* cubic Au3TaS4 (space group P-43m), Ga atom occupying a S lattice site: ML-r²SCAN+rVV10 with HSE06 band edges (remark: further charges may be stable) (0/+) donor level above the valence band 0.5 eV